P-43n Ag3PO4(100) on R-3m Bi2Te3(0001) by ML-r²SCAN+rVV10 with HSE06 band edges → ΔEv (Ag3PO4 relative to Bi2Te3) -0.44 eV
orthorhombic AlTaO4(010)/cubic CeO2(110) heterointerface by ML-r²SCAN+rVV10 with HSE06 band edges → ΔEv (AlTaO4 relative to CeO2) 0.34 eV
α-CaF2(110)/tetragonal Ba3In2O6(001) heterointerface by ML-r²SCAN+rVV10 with HSE06 band edges → ΔEv (CaF2 relative to Ba3In2O6) -3.58 eV
hexagonal MoS2(0001)/cubic CrN(100) heterointerface by ML-r²SCAN+rVV10 with HSE06 band edges → ΔEv (MoS2 relative to CrN) -0.18 eV
monoclinic AlNbO4(001)/trigonal SrZn2As2(0001) heterointerface by ML-r²SCAN+rVV10 with HSE06 band edges → ΔEv (AlNbO4 relative to SrZn2As2) -4.26 eV
cubic AlP(110)/tetragonal SnO2(100) heterointerface by ML-r²SCAN+rVV10 with HSE06 band edges → ΔEv (AlP relative to SnO2) 2.45 eV
Imma Ca3GeO(001) on Cmc21 HfGeTe4(010) by ML-r²SCAN+rVV10 with HSE06 band edges → ΔEv (Ca3GeO relative to HfGeTe4) 0.63 eV
orthorhombic MoO3(100)/YNbO4(11-1) [P2/c] heterointerface by ML-r²SCAN+rVV10 with HSE06 band edges → ΔEv (MoO3 relative to YNbO4) -1.73 eV
tetragonal PbTiO3(100)/trigonal Te(10-10) heterointerface by ML-r²SCAN+rVV10 with HSE06 band edges → ΔEv (PbTiO3 relative to Te) -1.24 eV
rhombohedral SrCN2(01-12)/tetragonal CuGaSe2(110) heterointerface by ML-r²SCAN+rVV10 with HSE06 band edges → ΔEv (SrCN2 relative to CuGaSe2) -1.97 eV
orthorhombic AlGaN2(010) [wurtzite (10-10)]/tetragonal BaTe2(100) heterointerface by ML-r²SCAN+rVV10 with HSE06 band edges → ΔEv (AlGaN2 relative to BaTe2) -2.24 eV
monoclinic Bi2Se3O10(11-1)/tetragonal CuGaS2(110) heterointerface by ML-r²SCAN+rVV10 with HSE06 band edges → ΔEv (Bi2Se3O10 relative to CuGaS2) -2.58 eV
cubic Ge(110)/HfO2(001) [Pbca] heterointerface by ML-r²SCAN+rVV10 with HSE06 band edges → ΔEv (Ge relative to HfO2) 4.52 eV
rhombohedral RbErO2(0001)/rhombohedral KErTe2(0001) heterointerface by ML-r²SCAN+rVV10 with HSE06 band edges (remark: 4f levels left out) → ΔEv (RbErO2 relative to KErTe2) -1.65 eV
tetragonal Cu2ZnSnSe4(100)/cubic NaCl(100) heterointerface by ML-r²SCAN+rVV10 with HSE06 band edges → ΔEv (Cu2ZnSnSe4 relative to NaCl) 1.67 eV
R-3m Ba3P2O8(0001) on I-42d AgAlTe2(103) by ML-r²SCAN+rVV10 with HSE06 band edges → ΔEv (Ba3P2O8 relative to AgAlTe2) -0.62 eV
cubic PrN(100)/monoclinic HfZrO4(001) [ferroelectric hafnia (100)] heterointerface by ML-r²SCAN+rVV10 with HSE06 band edges (remark: 4f levels left out) → ΔEv (PrN relative to HfZrO4) 2.76 eV
6H SiC(0001)B/scheelite-type CaWO4(101) heterointerface by ML-r²SCAN+rVV10 with HSE06 band edges → ΔEv (SiC relative to CaWO4) 3.43 eV
rhombohedral MgTiO3(01-12)/monoclinic SrNb2O6(010) heterointerface by ML-r²SCAN+rVV10 with HSE06 band edges → ΔEv (MgTiO3 relative to SrNb2O6) 0.14 eV
trigonal La2O2S(0001)/tetragonal Cu2CdSiTe4(001) heterointerface by ML-r²SCAN+rVV10 with HSE06 band edges → ΔEv (La2O2S relative to Cu2CdSiTe4) -1.60 eV
cubic MgSe2(100)/trigonal SnSe2(0001) heterointerface by ML-r²SCAN+rVV10 with HSE06 band edges → ΔEv (MgSe2 relative to SnSe2) 0.38 eV
Fm-3m RbCl(110) on R-3m CuFeO2(01-12) by ML-r²SCAN+rVV10 with HSE06 band edges → ΔEv (RbCl relative to CuFeO2) -2.48 eV
cubic SrS(100)/cubic BAs(100) heterointerface by ML-r²SCAN+rVV10 with HSE06 band edges → ΔEv (SrS relative to BAs) -2.26 eV
F-43m BeTe(110) on Cm B4C(010) by ML-r²SCAN+rVV10 with HSE06 band edges → ΔEv (BeTe relative to B4C) 0.95 eV
TiO2(100) [P42/mnm]/cubic GaP(110) heterointerface by ML-r²SCAN+rVV10 with HSE06 band edges → ΔEv (TiO2 relative to GaP) -2.48 eV
P2/c LuTaO4(11-1) on I41/amd YVO4(100) by ML-r²SCAN+rVV10 with HSE06 band edges → ΔEv (LuTaO4 relative to YVO4) 0.35 eV
γ-Mg2GeO4(110)/rhombohedral RbDyO2(0001) heterointerface by ML-r²SCAN+rVV10 with HSE06 band edges (remark: 4f levels left out) → ΔEv (Mg2GeO4 relative to RbDyO2) -3.41 eV
rhombohedral MgAl2Se4(0001)/cubic RbAu(110) heterointerface by ML-r²SCAN+rVV10 with HSE06 band edges → ΔEv (MgAl2Se4 relative to RbAu) -2.02 eV
hexagonal Sc2O2S(0001)/3R-CuCrO2(1-102) heterointerface by ML-r²SCAN+rVV10 with HSE06 band edges → ΔEv (Sc2O2S relative to CuCrO2) -0.49 eV
monoclinic XeF4(100)/GaN(0001) [P63/mmc] heterointerface by ML-r²SCAN+rVV10 with HSE06 band edges → ΔEv (XeF4 relative to GaN) -1.60 eV
tetragonal CuAlS2(110)/cubic Ge(100) heterointerface by ML-r²SCAN+rVV10 with HSE06 band edges → ΔEv (CuAlS2 relative to Ge) -1.49 eV
I41/a CaWO4(001) on P-4m2 InGaSb2(100) [zincblende (110)] by ML-r²SCAN+rVV10 with HSE06 band edges → ΔEv (CaWO4 relative to InGaSb2) -4.31 eV